Surrogate-model predictions

{"formula": "α-quartz SiO2", "case": "nearest-neighbor Ca(Si)–K(i) pair", "xc": "ML-HSE06 hybrid DFT", "complex binding energy ((Ca(Si)–K(i))^-1 formed from Ca(Si)^-2 + K(i)^+1, > 0 is attractive) [eV]": 2.68}
{"formula": "zinc-blende AlAs", "sg": "F-43m", "case": "Mg on Al's site next to a vacancy of Al", "xc": "ML-HSE06 hybrid DFT", "complex binding energy ((Mg(Al)–V(Al))^-2 formed from Mg(Al)^-1 + V(Al)^-1, > 0 is attractive) [eV]": -0.07}
{"formula": "GaSb", "case": "Hf diffusing interstitially, q = +4", "xc": "ML-r2SCAN meta-GGA", "migration barrier [eV]": 1.77}
{"formula": "β-Ga2O3", "sg": "C2/m", "case": "nearest-neighbor Ag(Ga)–C(O) pair", "xc": "surrogate HSE06 hybrid DFT", "remark": "shallow levels aren't counted", "(+2/0) thermodynamic transition level above the valence band edge [eV]": 3.05}
{"formula": "4H-SiC", "sg": "P6_3mc", "case": "V(Si)-mediated Sn(Si) diffusion, q = +2", "xc": "estimated r2SCAN meta-GGA", "migration barrier [eV]": 6.45}
{"formula": "diamond-cubic Ge", "sg": "Fd-3m", "case": "C on Ge's site next to O on Ge's site", "xc": "surrogate HSE06 hybrid DFT", "complex binding energy ((C(Ge)–O(Ge))^-1 formed from C(Ge)^0 + O(Ge)^-1, > 0 is attractive) [eV]": 0.86}
{"formula": "MgO", "sg": "Fm-3m", "case": "Ag on Mg's site next to N on O's site", "xc": "ML-HSE06 hybrid DFT", "complex binding energy ((Ag(Mg)–N(O))^-2 formed from Ag(Mg)^-1 + N(O)^-1, > 0 is attractive) [eV]": -0.34}
{"formula": "rutile GeO2", "sg": "P42/mnm", "case": "Sb on Ge's site next to Y on Ge's site", "xc": "ML-HSE06 hybrid DFT", "remark": "shallow levels aren't counted", "(+1/0) thermodynamic transition level above the valence band edge [eV]": 0.34}
{"formula": "Si", "case": "nearest-neighbor Bi(Si)–Na(i) pair", "xc": "surrogate HSE06 hybrid DFT", "complex binding energy ((Bi(Si)–Na(i))^+1 formed from Bi(Si)^0 + Na(i)^+1, > 0 is attractive) [eV]": -0.02}
{"formula": "monoclinic ZrO2", "case": "nearest-neighbor La(Zr)–Na(Zr) pair", "xc": "estimated HSE06 hybrid DFT", "complex binding energy ((La(Zr)–Na(Zr))^-2 formed from La(Zr)^-1 + Na(Zr)^-1, > 0 is attractive) [eV]": 0.53}
{"formula": "InP", "case": "nearest-neighbor Ge(In)–Zr(In) pair", "xc": "ML-predicted HSE06 hybrid DFT", "complex binding energy (neutral defects, > 0 is attractive) [eV]": -0.29}
{"formula": "rutile SnO2", "sg": "P4_2/mnm", "case": "nearest-neighbor C(O)–Sb(Sn) pair", "xc": "estimated HSE06 hybrid DFT", "remark": "shallow levels aren't counted", "(+5/+3) thermodynamic transition level above the valence band edge [eV]": 1.23}